# Machine-learning estimates

Al alloyed with Mg (T = 700 K); ML-r²SCAN; segregation free energy at grain boundaries (ΔF_seg): -0.3 eV
Ni alloyed with In (T = 650 K); ML-r²SCAN; segregation free energy at grain boundaries (ΔF_seg): -0.7 eV
Ti alloyed with Fe (T = 600 K); ML-r²SCAN; segregation free energy at grain boundaries (ΔF_seg): -0.4 eV
W alloyed with Tc (T = 500 K); ML-r²SCAN; segregation free energy at grain boundaries (ΔF_seg): -0.7 eV
Cu alloyed with Fe (T = 650 K); ML-r²SCAN; segregation free energy at grain boundaries (ΔF_seg): -0.1 eV
O in Rh at 800 K; ML-r²SCAN; segregation free energy at grain boundaries (ΔF_seg): -1.1 eV
Ir alloyed with Te (T = 550 K); ML-r²SCAN; segregation free energy at grain boundaries (ΔF_seg): -1.3 eV
Al alloyed with O (T = 500 K); ML-r²SCAN; segregation free energy at grain boundaries (ΔF_seg): -0.3 eV
Mo alloyed with La (T = 400 K); ML-r²SCAN; segregation free energy at grain boundaries (ΔF_seg): -2.1 eV
Ta alloyed with Y (T = 750 K); ML-r²SCAN; segregation free energy at grain boundaries (ΔF_seg): -0.9 eV
P in Ni at 750 K; ML-r²SCAN; segregation free energy at grain boundaries (ΔF_seg): -1.0 eV
Be impurity in HCP Co at T = 600 K; ML-r²SCAN; segregation free energy at grain boundaries (ΔF_seg): -0.3 eV
In in Ta at 600 K; ML-r²SCAN; segregation free energy at grain boundaries (ΔF_seg): -0.4 eV
La in Rh at 550 K; ML-r²SCAN; segregation free energy at grain boundaries (ΔF_seg): -1.8 eV
La in Ru at 600 K; ML-r²SCAN; segregation free energy at grain boundaries (ΔF_seg): -1.6 eV
Pt alloyed with In (T = 700 K); ML-r²SCAN; segregation free energy at grain boundaries (ΔF_seg): -0.2 eV